Machine-learning estimates, not calculations

We ran estimated r²SCAN+rVV10 on Pd(110) on top of ZrSe3(101) (remark: this method failed a lab check: work of separation) and found that its work per unit area to separate the interface into two free surfaces is 2.16 J m⁻².
When Pm-3m SmRh(111) on P63/mmc Ta3AlC2(0001) is calculated with estimated r²SCAN+rVV10, the work per unit area to separate the interface into two free surfaces is 4.13 J m⁻².
When Nb3S4(10-10) on top of Si(110) is calculated with estimated r²SCAN+rVV10 (remark: this method failed a lab check: work of separation), the work per unit area to separate the interface into two free surfaces is 1.93 J m⁻².
When Zr(0001) on top of BiInO3(100) is calculated with estimated r²SCAN+rVV10 (remark: this method failed a lab check: work of separation), the work per unit area to separate the interface into two free surfaces is 4.4 J m⁻².